Estimated by a model fitted to DFT

β-Si3N4, nearest-neighbour pair of one Mg atom in place of a host Si atom and Sb on the Si sublattice / surrogate HSE06 (remark: shallow levels aren't counted) / location of ε(0/-1) above the valence band edge: 0.93 eV
wurtzite GaN, Ca on Ga's site next to Re on Ga's site / ML-estimated HSE06 (remark: shallow levels aren't counted) / energy of the +1/0 transition above the valence band top: 2.06 eV
2H-MoS2 (P63/mmc), nearest-neighbor pair of tin in place of one molybdenum atom and tin at a molybdenum site / estimated HSE06 (remark: shallow levels aren't counted) / -1/-2 ionization level above the VBM: 0.46 eV
HfZrO4 (Pc), Cu at a site normally held by Zr next to one Mg atom in place of a host Hf atom, an ordered alloy / ML-predicted HSE06 (remark: shallow levels aren't counted) / 0/-1 charge-state transition energy above the VBM: 0.99 eV
ZB InP, C on P's site next to F on P's site / ML-estimated HSE06 (remark: shallow levels aren't counted) / +1/0 ionization level above the VBM: 1.21 eV
hexagonal La2O3, N on O's site next to interstitial Li / surrogate HSE06 (remark: shallow levels aren't counted) / ε(+1/0) − E_V: 2.02 eV
cassiterite (SnO2), Si in place of one Sn atom paired with substitutional Sr on the Sn sublattice / surrogate HSE06 (remark: shallow levels aren't counted) / ε(0/-1) above the valence band maximum: 1.11 eV
m-ZrO2, complex of substitutional W on the Zr sublattice and a Fe interstitial / estimated HSE06 (remark: shallow levels aren't counted) / position of the +3/+2 level above the VBM: 2.59 eV